Surrogate-model predictions

Task: estimate the ML-r2SCAN+rVV10 result for a ScPt(110)/Mo$_2$N(001) junction.
Answer: separation work 2.9 J/m²

Q: What does ML-r2SCAN+rVV10 give for a LaGa$_2$(0001)/Pd$_4$S(110) junction?
A: The separation work is 3.6 J/m².

Task: estimate the ML-r2SCAN+rVV10 result for a LaNi$_2$(111)/CaIn$_2$P$_2$(0001) junction (remark: this method failed a lab check: work of separation).
Answer: separation work 2.1 J/m²

Q: What does ML-r2SCAN+rVV10 give for an YbIn(111)/KPrTe$_2$(0001) junction (remark: this method failed a lab check: work of separation)?
A: The separation work is 0.7 J/m².

Q: What does ML-r2SCAN+rVV10 give for Fd-3m Si(110) on P63/mmc YCuO2(10-10)?
A: The separation work is 1.5 J/m².

Task: estimate the ML-r2SCAN+rVV10 result for a Rh(110)/MgPd(100) junction.
Answer: separation work 3.3 J/m²

Q: What does ML-r2SCAN+rVV10 give for a Ti$_2$InN(0001)/TaC(100) junction?
A: The separation work is 3.9 J/m².

Q: What does ML-r2SCAN+rVV10 give for a TaN(10$\bar{1}$0) (P$\bar{6}$2m)/MgPd(111) junction?
A: The separation work is 3.3 J/m².

Task: estimate the ML-r2SCAN+rVV10 result for P-62m Pd2Si(0001) on P42/m La2Pd2O5(110) (remark: this method failed a lab check: work of separation).
Answer: separation work 1.7 J/m²

Task: estimate the ML-r2SCAN+rVV10 result for an AlB2-type YSi$_2$(10$\bar{1}$0)/Cd(0001) junction.
Answer: separation work 1 J/m²

Task: estimate the ML-r2SCAN+rVV10 result for Ir(001) in contact with N-terminated TaN(10$\bar{1}$2) (tungsten carbide structure) (remark: this method has passed no lab check, and failed one on pairs that react).
Answer: ideal work of separation (W$_{sep}$) 3.2 J/m²

Task: estimate the ML-r2SCAN+rVV10 result for an Au(111)/LuPO$_4$(100) junction (remark: this method failed a lab check: work of separation).
Answer: separation work 0.6 J/m²

Q: What does ML-r2SCAN+rVV10 give for La(001) in contact with ZrO$_2$(101) (tetragonal zirconia structure) (remark: this method failed a lab check: a work of adhesion's change between two substrates)?
A: The ideal work of separation (W$_{sep}$) is 1.4 J/m².

Q: What does ML-r2SCAN+rVV10 give for a Cu(110)/hexagonal BN(0001) junction (remark: this method failed a lab check: work of separation)?
A: The separation work is 0.5 J/m².

Task: estimate the ML-r2SCAN+rVV10 result for P42/n Zr3Si(100) on P63/mmc Ti2AlC(0001).
Answer: separation work 3.5 J/m²

Q: What does ML-r2SCAN+rVV10 give for R-3m PtCoO2(11-20) on Pnnm RuSb2(101) (remark: this method failed a lab check: work of separation)?
A: The separation work is 1.9 J/m².

Task: estimate the ML-r2SCAN+rVV10 result for P4/mmm NbRu(111) on R-3m HgIn(01-12).
Answer: separation work 2.9 J/m²

Q: What does ML-r2SCAN+rVV10 give for a Mo(100)/NdMg$_2$(111) junction?
A: The separation work is 3.2 J/m².

Q: What does ML-r2SCAN+rVV10 give for a LiPd(0001)/HfSe$_3$(001) junction (remark: this method failed a lab check: work of separation)?
A: The separation work is 2 J/m².

Q: What does ML-r2SCAN+rVV10 give for a CuAl(001)/ThCl$_4$(001) junction (remark: this method failed a lab check: work of separation)?
A: The separation work is 0.6 J/m².

Q: What does ML-r2SCAN+rVV10 give for an Ir(100)/trigonal La$_2$O$_3$(0001) junction (remark: this method failed a lab check: work of separation)?
A: The separation work is 1.7 J/m².

Q: What does ML-r2SCAN+rVV10 give for a NbSb$_2$(001)/Ta$_2$N(10$\bar{1}$0) junction?
A: The separation work is 3.6 J/m².

Task: estimate the ML-r2SCAN+rVV10 result for a Sr$_2$GeSe$_4$(010)/CaPtO$_3$(110) junction.
Answer: separation work 1.4 J/m²

Q: What does ML-r2SCAN+rVV10 give for a ZrB$_2$(10$\bar{1}$1)/In(110) junction?
A: The separation work is 1.9 J/m².

Q: What does ML-r2SCAN+rVV10 give for Pm-3m Pd3Sn(111) on R-3m YOF(0001) (remark: this method failed a lab check: work of separation)?
A: The separation work is 0.4 J/m².

Task: estimate the ML-r2SCAN+rVV10 result for a Zr$_5$Si$_3$(10$\bar{1}$0)/AlGaN$_2$(100) [wurtzite (11-20)] junction (remark: this method failed a lab check: work of separation).
Answer: separation work 3 J/m²

Task: estimate the ML-r2SCAN+rVV10 result for a LaS(100)/LiF(100) junction (remark: this method failed a lab check: work of separation).
Answer: separation work 0.5 J/m²

Q: What does ML-r2SCAN+rVV10 give for an YPd$_3$(100)/Zr$_3$Te(100) junction?
A: The separation work is 3.4 J/m².

Q: What does ML-r2SCAN+rVV10 give for a Ta$_2$B(001)/ScRh$_3$(100) junction?
A: The separation work is 6.3 J/m².

Task: estimate the ML-r2SCAN+rVV10 result for a MgB$_2$(10$\bar{1}$1)/PtGe$_2$(110) junction.
Answer: separation work 2.3 J/m²

Q: What does ML-r2SCAN+rVV10 give for a Zr$_5$Te$_4$(110)/Rb$_2$ZnCl$_4$(010) junction (remark: this method failed a lab check: work of separation)?
A: The separation work is 0.5 J/m².

Q: What does ML-r2SCAN+rVV10 give for a Ti$_3$B$_4$(001)/Ta$_2$N(10$\bar{1}$0) junction?
A: The separation work is 3.5 J/m².